Output of a DFT surrogate

We ran an ML model of the study of a defect (r2SCAN+rVV10, against HSE06's band edges) on Fe$_{\mathrm{i}}$ in BiSbTe$_3$ (R3m) (remark: further charges may be stable) and found that its ΔH$_f$ of the defect at E$_F$ = E$_{VBM}$ + E$_g$/2 in its most favorable growth limit is 1.34 eV.

We ran ML-r2SCAN with HSE06 band edges on V$_{\mathrm{N}}$ in calcium nitride (Pbcn) (remark: further charges may be stable) and found that its (0/+) thermodynamic transition level above the valence band edge is 2.20 eV.

When cubic PbF$_2$(111)/half-Heusler ZrCoBi(100) is calculated with ML-r2SCAN+rVV10 (remark: this method failed a lab check), the separation work is 1.21 J m-2.

We ran ML-r2SCAN meta-GGA on K$_2$ZrW$_3$O$_{12}$ (R-3m) and found that its electron effective mass is 1.42 m_e.

When RbY$_2$Se$_3$ (P-3m1) is calculated with ML-r2SCAN+rVV10, the ω$_p$ is 2.91 eV.

We ran ML-r2SCAN meta-GGA on Rh in dilute solid solution in body-centered cubic vanadium and found that its heat of solution with respect to the pure elemental solute is -1.70 eV.

We ran ML-r2SCAN+rVV10 with HSE06 band edges on rhombohedral NiTiO$_3$(0001) grown on hexagonal WSe$_2$(0001) and found that its valence band offset E$_v$(NiTiO$_3$) − E$_v$(WSe$_2$) is -1.11 eV.

We ran ML-r2SCAN meta-GGA on MgAg$_7$ (Fm-3m) and found that its bulk modulus B is 96 GPa.